Learned estimates of DFT results

formula & symmetry & method & reflectivity (550 nm) [%] \\
\hline
rhombohedral Li$_3$NiGa & R3m & ML-r²SCAN & 66 \\
tetragonal Ca$_3$Mo$_2$Al & P4/mmm & ML-r²SCAN & 54 \\
trigonal CsMg$_3$TaNi$_{12}$Hg & P3m1 & ML-r²SCAN & 59 \\
cubic TiCoRhAl & F$\bar{4}$3m & ML-r²SCAN & 49 \\